# ML estimates

When a (112̄) slab of In₃BiTeI₄Br₃ [P1̄] (from the bulk band edges) is calculated with ML-r²SCAN+rVV10, the valence band maximum below the vacuum level is 6.03 eV.
When CaCd₇O₈ [P2₁/c] is calculated with ML-r2SCAN, the incompressibility is 124 GPa.
When a (100) slab of ZrGa [P2₁3] is calculated with ML-r2SCAN, the γ_surf is 1.60 J m-2.
When a (121) slab of ZrFeCo [Imma] is calculated with ML-r2SCAN, the γ_surf is 2.36 J m-2.
When Ag₁₅As₃₃In₅₂ glass is calculated with ML-r²SCAN+rVV10 (remark: a learned potential made the glass), the Young's modulus is 48.1 GPa.
When a neutral vacant Te site in Cs₃TlTe₃ [C2/c] (Te-rich) is calculated with ML-r²SCAN+rVV10, the energy of formation is 1.29 eV.
When YB₁₂/SiGe(100) is calculated with ML-r2SCAN, the interfacial energy per unit area (γ_int) is 1.53 J m-2.
When a (100) slab of Na₈Zr₇Be₆N₁₆ [P4₂/m] is calculated with ML-r2SCAN, the valence band maximum below the vacuum level is 2.67 eV.
When a Pd atom occupying an Ag lattice site in K₂AgSbS₄ [Pnn2] (in the growth that favours it most) is calculated with ML-r²SCAN+rVV10 with HSE06 band edges (remark: further charges may be stable), the formation energy with the Fermi level at midgap is 0.86 eV.
We ran ML-r2SCAN on the Ta–Ti antisite pair in Ti₂TaC₂ [R3̄m] (charge: 0) and found that its site-exchange energy for two neighboring atoms is 0.05 eV.
We ran ML-r2SCAN on MnCu on amorphous ZrO2 (remark: a learned potential made the glass; this method failed a lab check) and found that its EWF is 4.09 eV.
When Sn on Bi's site in Cs5BiMo4O16 [C2/c] (in the growth that favours it most) is calculated with ML-r²SCAN with HSE06 band edges (remark: further charges may be stable), the formation energy with the Fermi level at midgap is 0.18 eV.
We ran ML-r2SCAN on KHoP4O12 [C2/c] and found that its electronic dielectric constant is 2.55.
When amorphous As₂₅Ga₂₆Se₄₉ is calculated with ML-r²SCAN+rVV10 (remark: a learned potential made the glass), the E_form is -0.35 eV atom⁻¹.
When a (021) slab of KNaAuF₆ [Cmmm] is calculated with ML-r2SCAN, the valence band maximum below the vacuum level is 7.47 eV.
When P63/mmc AuSn(10-10) on C2/c Y2GeO5(10-1) is calculated with ML-r²SCAN+rVV10 with HSE06 band edges (remark: this method failed a lab check), the electron barrier height is 1.81 eV.
We ran ML-r²SCAN+rVV10, without spin-orbit coupling, over all directions on (PH₃)(H₂S)₇(P₄S₄)₄ [P4̄] and found that its CBM effective mass is 2.71 m0.
When RaLa₂PtO₅ [P4/mbm] is calculated with ML-r2SCAN, the estimated VBM–CBM gap is 2.68 eV.
When an As atom occupying an O lattice site in NaMgBO₃ [P6₃/mmc] (in the growth that favours it most) is calculated with ML-r²SCAN with HSE06 band edges (remark: further charges may be stable), the formation energy with the Fermi level at midgap is 4.24 eV.
When amorphous La₂O₃-WO₃-HfO₂ (36.1 mol% La₂O₃ and 23.1 mol% HfO₂, balance WO₃) is calculated with ML-r²SCAN+rVV10 (remark: a learned potential made the glass), the E_form is -3.27 eV atom⁻¹.
When amorphous SiO₂-La₂O₃-TiO₂ (24.2 mol% La₂O₃ and 6.2 mol% TiO₂, balance SiO₂) is calculated with an ML model of a learned potential, the specific mass is 4.06 g/cm^3.
When KCuYF₅ [C2/c] is calculated with ML-r²SCAN+rVV10, the hole mass is 14.2 m0.
When Nd₂Ce₄O₁₁ [Cm] is calculated with ML-r2SCAN (remark: 4f levels left out), the estimated VBM–CBM gap is 2.24 eV.
When Zn(0001) on LaAlO₃(101̄0) is calculated with ML-r²SCAN+rVV10 (remark: this method failed a lab check), the interfacial cleavage energy is 0.71 J m-2.